Estimated by a model fitted to DFT

ML-estimated r²SCAN+rVV10 predicts that the cubic trinickel silicide (110)/tetragonal diiron boride (101) interface has a W_sep of 5.34 J/m2.
ML-estimated r²SCAN+rVV10 gives the cubic TiRu(100)/cubic rhodium(111) interface a W_sep of 5.66 J/m2.
ML-estimated r²SCAN+rVV10 gives the cubic YAg(110)/hafnium oxide (110) (Pca2₁) interface (remark: this method failed a lab check: work of separation) a W_sep of 2.74 J/m2.
ML-estimated r²SCAN+rVV10 gives the monoclinic AlGa₃N₄(010) [wurtzite (11-20)]/rhombohedral manganese titanate (01-12) interface a W_sep of 2.64 J/m2.